We used a machine-learned model to estimate what the named method would give for every value below; these are not calculations or measurements. Some random noise has been added.

In this work, the binding energy of the complex for neutral pair from neutral constituents (isolated defects minus complex) for As on O's site next to As on O's site in tetragonal SrTiO3 (I4/mcm) at the ML-estimated HSE level is 2.1 eV.
Question: For the (Cuᵢ + Sᵢ) complex in zinc-blende GaP (#216), what is the binding energy (positive if they attract) (between neutral defects) in ML-estimated HSE? Answer: about 0.9 eV.
The short answer is that the ML-estimated r²SCAN dopant segregation energy (best interface site relative to the semiconductor interior, negative if the interface is preferred) for gallium on a host lattice site at the junction of NiSi2 (fluorite type) and Si(110) (remark: an idealized interface) is -0.89 eV.
The ML-estimated HSE data give the E_b (isolated defects minus complex) for neutral pair from neutral constituents for the Ni_i–H_i pair in diamond cubic silicon (Fd-3m) as about 1.4 eV.
The table lists the ML-estimated r²SCAN+rVV10 relaxed work of separation (cost per unit area of detaching the film, with the impurity on the more favourable face) for Cu(001) on N-ended tungsten carbide-type TaN(0001) with chlorine impurities at 7.7e14 cm⁻² trapped beneath the film (remark: this method has passed no lab check, and failed one on pairs that react) as 0.5 J/m^2.
Q: What is the ML-estimated r²SCAN segregation energy (energy change on moving the dopant from inside the semiconductor to its most stable interface site) for an interface between a-Ta0.8Zr0.2O2.4 and SiGe3(001) containing the S_Si substitutional defect (remark: an idealized interface; a learned potential made the glass)? A: -1.4 eV.
If you need the total cluster binding energy for a vacancy decorated with one S and one Al on adjacent substitutional sites in Si (remark: all defects neutral), ML-estimated HSE gives 4.53 eV.
The entry for Ru(0001) deposited over 3.8e14 aluminum atoms per square centimetre on B-ended ZrB2(0001) (remark: this method has passed no lab check, and failed one on pairs that react) records the ML-estimated r²SCAN+rVV10 relaxed adhesion energy (work per area to split the interface, minimized over which surface keeps the impurity) as 3.1 J/m^2.
Within ML-estimated HSE, the cluster binding energy (isolated neutral vacancy and dopants minus the neutral cluster) for a vacancy whose nearest neighbours include one Mg and three In in diamond cubic silicon comes to 6.45 eV.
Estimated dopant segregation energy (positive if the dopant prefers the semiconductor interior to every interface site) for one tungsten atom in an interstitial position at an interface site in the Tl/Ge(111) stack (remark: an idealized interface) (ML-estimated r²SCAN): -1.4 eV.
With exchange and correlation described by ML-estimated HSE, the binding energy (positive if they attract) (between neutral defects) for Re on Ge's site next to Ru on Si's site in zinc-blende SiGe (F-43m, an ordered alloy) is about 1.2 eV.
The ML-estimated r²SCAN data give the segregation energy (final minus initial energy as the dopant leaves the semiconductor interior for the best interface site) for a-HfO1.22N0.52 on SiGe(001) with one zirconium atom in an interstitial position at the interface (remark: an idealized interface; a learned potential made the glass) as -3.6 eV.
For the relaxed separation work (lower of the values for leaving the impurity on the film or on the substrate) of an overlayer of Nb(110) on Ti2N(111) with a sheet density of 3.1e14 zirconium atoms per cm² at the buried interface (remark: not checked against measurements), ML-estimated r²SCAN yields about 2.5 J/m^2.
The value we adopt for the ML-estimated HSE total binding energy (fully separated minus clustered, neutral charge states throughout) of a dopant-vacancy complex of composition As3CV in Ge is about 4.9 eV.
According to ML-estimated HSE, the trap binding energy (last interstitial only, all species neutral, positive if trapped) for interstitial ruthenium bound to the vacancy-dopant cluster C3V in diamond-cubic Ge (Fd-3m) equals about 3.6 eV.
For the dopant segregation energy for an extra copper atom between lattice sites at an interface site in the Rh (fcc)/Si(001) stack (remark: an idealized interface), the ML-estimated r²SCAN value is -1.2 eV.
For the tungsten interstitial located at the Si(110)/Na boundary (remark: an idealized interface), the ML-estimated r²SCAN segregation energy is -1.49 eV.
